Estimates for ideal, clean interfaces

estimated r2SCAN+rVV10 gives P21/m MoTe2(001) on P42/mnm MoO2(100) a work of interfacial separation of 0.3 J/m2. estimated r2SCAN+rVV10 predicts that a tetragonal Cu2ZnSnS4 (001)/tetragonal InGaP2 (001) [zincblende (100)] junction has a work of interfacial separation of 1.9 J/m2. estimated r2SCAN+rVV10 predicts that Fd-3m LaNi2(111) on C2/c Pd5B2(201) has a work of interfacial separation of 3.1 J/m2. estimated r2SCAN+rVV10 gives a cubic CaF2 (111)/cubic Cu2O (111) junction a work of interfacial separation of 0.8 J/m2.